Properties predicted by machine learning for real and hypothetical materials:

tetragonal Hf1 Ir3 Pt9 V40 Zr1 (P4/mmm, no. 123) | ML-DFT (r2SCAN) | imaginary permittivity ε″ at 633 nm: 35.9